- CdInPS (R3m), Co_In: ML-r²SCAN+rVV10 with HSE06 band edges (remark: further charges may be stable) (0/-) defect level above the top of the valence band 0.7 eV
- Pd/diamond(110) contact: ML-r2SCAN interfacial energy 3.8 J m-2
- graphite–1L-ZrS3 interface: ML-r²SCAN+rVV10 with HSE06 band edges (remark: this method failed a lab check) n-type Schottky barrier 0.2 eV
- CsNbBr6 (P42/mcm), (102) surface, from the bulk band edges: ML-r2SCAN ionisation energy 6.9 eV
- Si0.21875Ge0.78125/Si0.625Ge0.375 heterojunction (substrate: Ge(001)): ML-HSE06+SOC (remark: this method failed a lab check) CBO (Si0.625Ge0.375 − Si0.21875Ge0.78125) -0.4 eV
- Hf3Sc3Si2Ni (R-3m): ML-r2SCAN bare plasma frequency ωpl 2.5 eV
- Hf2Fe2Ni9Ir9Ru2 (P3m1): ML-r2SCAN modulus of rigidity 121 GPa
- SrY3(AlO3)4 (R32): ML-r2SCAN predicted energy gap 0.0 eV
- (1 0 0)-oriented Y18Mg10TeP7 surface (Pm): ML-r2SCAN surface energy per unit area 0.9 J m-2
- ZnWO4(110)/LiAlSi(110) interface: ML-r²SCAN+rVV10 (remark: this method failed a lab check) work of separation 1.3 J m-2
- (1 1 1)-oriented VScAs surface (P4/nmm): ML-r2SCAN vacuum work function 3.8 eV
- LaAlO3/Ca0.5Pb0.5Zr0.5Hf0.5O3 heterojunction (substrate: Ba0.5Pb0.5SnO3(001)): an ML model of a dielectric-dependent hybrid+SOC (remark: this method failed a lab check) CBO (Ca0.5Pb0.5Zr0.5Hf0.5O3 − LaAlO3) 0.2 eV
- Sr3NP2 (P-62m), (30-32) surface: ML-RPBE O adsorption energy (RPBE) -0.9 eV
- Mo3Sb4AsTe2 (I4/mmm): ML-HSE06+D3 heat of formation -0.2 eV per atom
- P-3m1 MgBr2(0001) on Pnma BaSi2O5(100): ML-r²SCAN+rVV10 with HSE06 band edges VBO (MgBr2 − BaSi2O5) -1.8 eV
- monolayer Bi2Se3 on Td-MoTe2: ML-r²SCAN+rVV10 with HSE06 band edges (remark: this method failed a lab check) n-type Schottky barrier -0.5 eV